Machine-learning estimates, not calculations

formula & method & remark & result \\
\hline
Zr(0001) on polar orthorhombic hafnia-structured ZrO$_{2}$(110) & ML-estimated r²SCAN+rVV10 & this method failed a lab check: a work of adhesion's change between two substrates & reversible work per unit area to separate the interface into two free surfaces 2.47 J/m2 \\
NbC(100) on a NbB(111) substrate & ML-estimated r²SCAN+rVV10 & - & work per unit area to separate the interface into two free surfaces 3.3 J/m2 \\
LaZn$_{5}$(11$\bar{2}$1) on a CdAs$_{2}$O$_{6}$(10$\bar{1}$0) substrate & ML-estimated r²SCAN+rVV10 & this method failed a lab check: work of separation & work per unit area to separate the interface into two free surfaces 3.24 J/m2 \\
Fm-3m Ag(100) on C2/m Pt3Si(11-1) & ML-estimated r²SCAN+rVV10 & - & work per unit area to separate the interface into two free surfaces 2.68 J/m2 \\
ZrTe$_{5}$(010) on a Ti$_{3}$SiC$_{2}$(0001) substrate & ML-estimated r²SCAN+rVV10 & - & work per unit area to separate the interface into two free surfaces 2.51 J/m2 \\
RbF(100) on a Sm$_{2}$O$_{2}$Te(103) substrate & ML-estimated r²SCAN+rVV10 & - & work per unit area to separate the interface into two free surfaces 0.54 J/m2 \\
LaMg$_{2}$(100) on an AgLaOS(001) substrate & ML-estimated r²SCAN+rVV10 & this method failed a lab check: work of separation & work per unit area to separate the interface into two free surfaces 2.81 J/m2 \\
P63/mmc C(0001) on P3121 GaPO4(0001) & ML-estimated r²SCAN+rVV10 & this method failed a lab check: work of separation & work per unit area to separate the interface into two free surfaces 0.37 J/m2 \\
I4/mmm Gd2BiO2(101) on Pm-3m TmMg(100) & ML-estimated r²SCAN+rVV10 & - & work per unit area to separate the interface into two free surfaces 2.42 J/m2 \\
MnSb(10$\bar{1}$0) on a NiPS$_{3}$(001) substrate & ML-estimated r²SCAN+rVV10 & this method failed a lab check: work of separation & work per unit area to separate the interface into two free surfaces 0.39 J/m2 \\
Fm-3m Rh(111) on P-3m1 ZrS2(0001) & ML-estimated r²SCAN+rVV10 & this method failed a lab check: work of separation & work per unit area to separate the interface into two free surfaces 1.57 J/m2 \\
Ta$_{3}$AlC$_{2}$(0001) on a VRh$_{3}$(110) substrate & ML-estimated r²SCAN+rVV10 & - & work per unit area to separate the interface into two free surfaces 5.7 J/m2 \\
TiSe(10$\bar{1}$0) on a TiSi$_{2}$(010) [Cmcm] substrate & ML-estimated r²SCAN+rVV10 & - & work per unit area to separate the interface into two free surfaces 3.28 J/m2 \\
Pm-3m VRh3(111) on P63/mmc Be(0001) & ML-estimated r²SCAN+rVV10 & - & work per unit area to separate the interface into two free surfaces 4.6 J/m2 \\
AlB2-type YSi$_{2}$(11$\bar{2}$0) on a hexagonal CdS(0001)B substrate & ML-estimated r²SCAN+rVV10 & this method failed a lab check: work of separation & work per unit area to separate the interface into two free surfaces 1.18 J/m2 \\
Ag(100) on a LuIr$_{2}$(110) substrate & ML-estimated r²SCAN+rVV10 & - & work per unit area to separate the interface into two free surfaces 2.66 J/m2 \\
CaTi$_{2}$O$_{4}$(001) on a tetragonal YSi$_{2}$(103) substrate & ML-estimated r²SCAN+rVV10 & - & work per unit area to separate the interface into two free surfaces 1.73 J/m2 \\
Ccce AuSn4(110) on Pnnm Ti2Se(110) & ML-estimated r²SCAN+rVV10 & - & work per unit area to separate the interface into two free surfaces 2.37 J/m2 \\
BaF$_{2}$(110) on an AgGaS$_{2}$(101) substrate & ML-estimated r²SCAN+rVV10 & - & work per unit area to separate the interface into two free surfaces 0.45 J/m2 \\
RhSi(111) on a CuAu$_{3}$(111) substrate & ML-estimated r²SCAN+rVV10 & - & work per unit area to separate the interface into two free surfaces 2.69 J/m2 \\
P4/mbm Ta3B2(100) on Cmcm CaTi2O4(010) & ML-estimated r²SCAN+rVV10 & - & work per unit area to separate the interface into two free surfaces 3.24 J/m2 \\
Zr(0001) on HfO2(001) (baddeleyite structure) & ML-estimated r²SCAN+rVV10 & this method failed a lab check: a work of adhesion's change between two substrates & reversible work per unit area to separate the interface into two free surfaces 2.61 J/m2 \\
R-3m PtCoO2(01-12) on Cmc21 Ag2GeS3(010) & ML-estimated r²SCAN+rVV10 & this method failed a lab check: work of separation & work per unit area to separate the interface into two free surfaces 1.36 J/m2 \\
Fm-3m Ag(111) on P-31m CaSb2O6(11-20) & ML-estimated r²SCAN+rVV10 & this method failed a lab check: work of separation & work per unit area to separate the interface into two free surfaces 1.09 J/m2 \\